Machine-learning estimates, not calculations

Formula; Space group; Case; Functional; Remark; Result
SiC; P63mc; Fe_C-V_C pair with charge -1, 4H; ML-predicted HSE06; -; diffusion barrier 4.23 eV
wurtzite AlN; P63mc; W_Al-V_Al complex; estimated HSE06; -; complex binding energy for total charge +3 0.52 eV
cubic AlAs; -; nearest-neighbour configuration of substitutional Si on the Al site and an extra F atom between lattice sites; ML-predicted HSE06; -; stabilization energy of the pair in Si_Al(+1) + F_i(-1) → Si_Al–F_i(0) 0.53 eV
TiO2; -; Re on interstitial sites, q = +2, anatase; estimated HSE06; -; migration enthalpy 1.67 eV
SiO2; -; As(i) [0], α-quartz; ML-estimated HSE06; -; long-range migration barrier 0.74 eV
bulk hexagonal BN; -; nearest-neighbour pair of a single La atom replacing B and the C-on-B substitution; ML-estimated HSE06; -; stabilization energy of the pair in C_B(0) + La_B(-1) → C_B–La_B(-1) 1.33 eV
orthorhombic Si2N2O; -; one Y atom in place of a host Si atom directly beside the Y_Si substitutional defect; ML-estimated HSE06; -; energy lowering upon pairing, Y_Si(-1) + Y_Si(0) → Y_Si–Y_Si(-1) 0.57 eV
rhombohedral LaAlO3; -; N occupying one O site immediately neighbouring the Na_Al substitutional defect; surrogate HSE06; shallow levels aren't counted; thermodynamic charge transition level (+2/+1) from the valence band 1.17 eV
wurtzite GaN; P63mc; complex of Ga at an interstitial site and one Y atom in place of a host Ga atom at nearest-neighbour separation; ML-predicted HSE06; shallow levels aren't counted; transition level above valence band (+1/-1) 3.1 eV
MgO; -; mobile interstitial Sn carrying total charge 0, rock-salt; ML-r2SCAN; -; energy barrier for diffusion (excluding formation) 0.65 eV
zinc-blende SiGe; -; As_Si-Cr_i pair, an ordered alloy; estimated HSE06; -; binding energy of the pair in charge state +2 -0.24 eV
diamond-cubic Ge; -; interstitial O atom adjacent to one F atom in place of a host Ge atom; surrogate HSE06; shallow levels aren't counted; transition level below conduction band (0/-1) 0.19 eV
diamond cubic Si; Fd-3m; Si at an interstitial site immediately neighbouring an interstitial Li atom; ML-predicted HSE06; -; binding energy (positive if they attract) (Li_i(+1) + Si_i(-1) → Li_i–Si_i(0)) 1.16 eV
molybdenite (MoS2); P63/mmc; Be on Mo's site next to Nb on Mo's site; surrogate HSE06; shallow levels aren't counted; -1/-2 level relative to the VBM 0.73 eV
zinc-blende CdTe; -; 1NN complex of substitutional Cl on the Te site with the Li_i defect; surrogate HSE06; -; charge-conserving binding energy for Cl_Te(+1) + Li_i(+1) + 2 e⁻ → Cl_Te–Li_i(0) 0.04 eV
theta-aluminum(III) oxide; -; complex formed by vanadium in an interstitial position and an Al vacancy defect; ML-predicted HSE06; shallow levels aren't counted; (+1/0) CTL above the VBM 0.73 eV
hexagonal La2O3; -; N substituting for O next to S replacing an O atom; ML-HSE06; -; binding energy with the Fermi level at mid-gap 0.22 eV
InGaZnO4; P2/m; N on O's site next to Y on In's site, an ordered alloy; ML-predicted HSE06; shallow levels aren't counted; 0/-1 thermodynamic level (from VBM) 2.09 eV
argutite (GeO2); -; copper in place of one germanium atom next to interstitial nickel; estimated HSE06; -; charge-neutral pair binding energy 5.33 eV
zinc-blende InP; -; C at a P site next to an extra, interstitial Cl atom; ML-HSE06; -; energy released by the reaction C_P(-1) + Cl_i(+1) → C_P–Cl_i(0) 1.05 eV
β-Ga2O3; -; one Na atom in place of a host Ga atom adjacent to substitutional Ag on the Ga site; surrogate HSE06; -; binding energy evaluated at the host's own trapped hole's level 0.68 eV
HfZrO4; Pc; complex of the Sr-on-Hf substitution and Sr on the Zr sublattice at nearest-neighbour separation, an ordered alloy; ML-HSE06; -; binding energy with pair and constituents neutral 0.89 eV
zinc-blende GaSb; -; complex of substitutional Al on the Ga sublattice and a Sb vacancy; ML-HSE06; -; Fermi-level-dependent binding energy at the conduction band's bottom 0.27 eV
β-Si3N4; -; first-neighbour pair formed by substitutional Cd on the Si site and a single N vacancy; surrogate HSE06; -; E_B (neutral) 5.16 eV
monoclinic ZrO2; -; vacancy-mediated C_O (V_O partner) carrying total charge -2; ML-estimated HSE06; -; migration barrier 3.06 eV
YOF; -; vacancy-assisted La on Y sites (with V_Y) with charge -3, rhombohedral; ML-r2SCAN; -; migration barrier 3.18 eV
ZnTe; F-43m; interstitially diffusing Cr carrying total charge 0, zinc-blende; estimated r2SCAN; -; migration barrier 0.52 eV
bulk 2H-WSe2; -; S_Se-Be_i pair; ML-HSE06; -; binding energy for S_Se(0) + Be_i(+1) → S_Se–Be_i(+1) 0.04 eV
monoclinic HfO2; P21/c; first-neighbour pair formed by Y occupying one Hf site and a single Si atom replacing O; ML-estimated HSE06; shallow levels aren't counted; transition level above valence band (+5/+3) 2.25 eV
bulk 2H-WS2; -; single Li interstitial and H at an interstitial site side by side; ML-HSE06; -; binding energy for E_F pinned at the conduction band's bottom 1.11 eV
zinc-blende GaAs; -; Si_As bound to a nearest-neighbour As vacancy carrying total charge 0; ML-r2SCAN; -; migration barrier 2.6 eV
LiTaO3; R3c; Zr migration by the interstitial mechanism, rhombohedral, charge +2; ML-estimated r2SCAN; -; rate-limiting migration barrier 1.98 eV